Rough figures, taken from calculations and perturbed at random.

The conduction band offset Ec(MgGeAs2) − Ec(SmSF) for MgGeAs2(001) grown on SmSF(001) (remark: 4f levels left out), according to approximate r²SCAN+rVV10 with HSE06 band edges, is about 1.31 eV.
At the approximate r²SCAN with HSE06 band edges level, the Schottky barrier to the conduction band for BP(001) contacted by TaIr3 (remark: this method failed its lab check) is about 1.5 eV.
We consider N on O's site next to Zr on Si's site in α-quartz SiO2 (P3221), for which the approximate r2SCAN meta-GGA lowest energy found at a separation of 3.62 Å relative to the nearest-neighbor pair (charge state -1) is -1.05 eV.
Turning to Fe diffusing interstitially in beryllium oxide (BeO) (P63mc, no. 186, wurtzite, net charge 0, unpaired electrons: 2), the approximate HSE06 hybrid DFT migration energy barrier Em parallel to the (0 0 1) plane amounts to about 0.78 eV.
For a system consisting of v_Ti-mediated Mg_Ti diffusion in titanium (Ti) (P63/mmc, no. 194, hcp), the approximate r2SCAN meta-GGA binding energy of the solute-vacancy pair (positive when bound) is 0.11 eV.
The approximate dielectric-dependent hybrid + spin-orbit coupling value of the conduction band offset Ec(KTa0.75Nb0.25O3) − Ec(Ca0.5Pb0.5Sn0.75Ti0.25O3) for the Ca0.5Pb0.5Sn0.75Ti0.25O3/KTaxNb1−xO3 (x = 0.75) interface (substrate: KTa0.75Nb0.25O3(001)) (remark: this method failed a lab check: barrier for electrons) is about -1.07 eV.
Going by approximate r2SCAN meta-GGA, the metastable E(+/2+) - E_VBM for O substituting for N next to O substituting for N (ON–ON) in c-boron nitride should be about 4.2 eV.
Approximate HSE06 hybrid DFT | the Ge/Si(001) heterostructure with an interfacial Ge or Si atom replaced by S (impurity sheet density 1.69×10¹⁴ cm⁻²) | E(impurity at interface) − E(impurity in bulk Ge) | about -0.02 eV
We consider the interface of In0.5Ga0.5As on InP(001), for which the approximate HSE06 hybrid DFT valence band offset Ev(In0.5Ga0.5As) − Ev(InP) is 0.3 eV.
The predicted valence band offset Ev(β-Ga2O3) − Ev(β-Al0.75Ga1.25O3) for the β-Ga2O3/β-(AlxGa1−x)2O3 (x = 0.375) interface (substrate: β-Ga2O3(001)) (remark: this method failed a lab check: barrier for holes), using approximate dielectric-dependent hybrid + spin-orbit coupling, is 0.30 eV.
As for N substituting for O next to F substituting for O (NO–FO) in cassiterite (tin dioxide), the association energy (F_O⁺ + N_O⁻ ⇌ (F_O–N_O)⁰, energy released on pairing) with approximate PBE0 comes out at 0.54 eV.
